Surrogate-model predictions

Hf0.5Zr0.5O2 in hafnia's polar orthorhombic form, with Hf and Zr in alternate (001) planes, Zn_Hf substitutional defect directly beside La occupying one Zr site
functional: ML-predicted HSE06
remark: shallow levels aren't counted
+2/+1 level below the conduction band minimum: 5.16 eV

wurtzite GaN, complex of a vacancy left by a missing Ga atom and the V_Ga defect at nearest-neighbour separation
functional: ML-HSE06
remark: shallow levels aren't counted
depth of the +2/+1 level below the CBM: 2.85 eV

alpha-Al2O3, Ge on Al's site next to interstitial Na
functional: ML-predicted HSE06
remark: shallow levels aren't counted
charge transition level (0/-2) below the conduction band minimum: 0.98 eV